{"formula": "Sr2YGaTe5(010)", "sg": "Cmc2_1, #36", "xc": "ML-r2SCAN+rVV10", "predicted electronic band gap of the surface [eV]": 0.37}
{"formula": "Sr2Cu3O5(100)", "sg": "Cmmm, #65", "xc": "ML-DFT (r2SCAN)", "predicted electronic band gap of the surface [eV]": 0.43}
{"formula": "ordered Ba2Y2Zn0.5Cd0.5TeS5(101)", "sg": "I-42d, #122", "xc": "ML-r2SCAN+rVV10", "predicted electronic band gap of the surface [eV]": 1.10}
{"formula": "CsNdSe2(0001)", "sg": "R-3m, #166", "xc": "ML-r2SCAN+rVV10", "remark": "4f levels left out", "predicted electronic band gap of the surface [eV]": 1.44}
{"formula": "Zn2InPN4", "sg": "Pmn21", "case": "(110) surface", "xc": "ML-DFT (r2SCAN)", "predicted electronic band gap of the surface [eV]": 1.64}
{"formula": "Li2MnP2O7(100)", "sg": "P-1, #2", "xc": "ML-r2SCAN+U", "predicted electronic band gap of the surface [eV]": 4.10}
{"formula": "Y2GeSe4(20-1)", "sg": "C2/m, #12", "xc": "ML-r2SCAN+rVV10", "predicted electronic band gap of the surface [eV]": 1.14}
{"formula": "PdF2(010)", "sg": "C2/c, #15", "xc": "ML-DFT (r2SCAN)", "predicted electronic band gap of the surface [eV]": 0.46}
{"formula": "AcIrSe3(101)", "sg": "Pnma, #62", "xc": "ML-DFT (r2SCAN)", "predicted electronic band gap of the surface [eV]": 0.19}
{"formula": "Sr2ZnGe2OTe6(201)", "sg": "P-42_1m, #113", "xc": "ML-DFT (r2SCAN)", "predicted electronic band gap of the surface [eV]": 0.36}
{"formula": "YCu2ScS4(001)", "sg": "P2/m, #10", "xc": "ML-r2SCAN+rVV10", "predicted electronic band gap of the surface [eV]": 1.13}
{"formula": "SrMnO3", "sg": "P63/mmc", "case": "(10-12) surface", "xc": "ML-r2SCAN+U", "predicted electronic band gap of the surface [eV]": 1.49}
{"formula": "RbGa2P5O16(010)", "sg": "Pc, #7", "xc": "ML-DFT (r2SCAN)", "predicted electronic band gap of the surface [eV]": 4.41}
{"formula": "Ca2Mn3O8(010)", "sg": "P1, #1", "xc": "ML-r2SCAN+U", "predicted electronic band gap of the surface [eV]": 1.35}
{"formula": "BaCoWO6", "sg": "C2", "case": "(10-3) surface", "xc": "ML-r2SCAN+U", "predicted electronic band gap of the surface [eV]": 1.34}
{"formula": "ZnTiF6(110)", "sg": "P-43m, #215", "xc": "ML-DFT (r2SCAN)", "predicted electronic band gap of the surface [eV]": 4.25}
{"formula": "CdV2O4(110)", "sg": "I4_1/a, #88", "xc": "ML-r2SCAN+U", "predicted electronic band gap of the surface [eV]": 0.89}
{"formula": "CFeO3(121)", "sg": "Pnma, #62", "xc": "ML-r2SCAN+U", "predicted electronic band gap of the surface [eV]": 2.88}
{"formula": "Co3Cr4(VO4)6(010)", "sg": "P-1, #2", "xc": "ML-r2SCAN+U", "predicted electronic band gap of the surface [eV]": 1.17}
{"formula": "CaB2O4(010)", "sg": "Cc, #9", "xc": "ML-DFT (r2SCAN)", "predicted electronic band gap of the surface [eV]": 5.31}
{"formula": "Ce2Mo3F8(10-1)", "sg": "P-1, #2", "xc": "ML-r2SCAN+U+rVV10", "predicted electronic band gap of the surface [eV]": 1.06}
{"formula": "MgHg2Se3(110)", "sg": "Imm2, #44", "xc": "ML-r2SCAN+rVV10", "predicted electronic band gap of the surface [eV]": 0.48}
{"formula": "Mg2InPN4(210)", "sg": "Pmn2_1, #31", "xc": "ML-DFT (r2SCAN)", "predicted electronic band gap of the surface [eV]": 1.72}
{"formula": "CaSr(AsO4)F", "sg": "C2/c", "case": "(100) surface", "xc": "ML-DFT (r2SCAN)", "predicted electronic band gap of the surface [eV]": 4.93}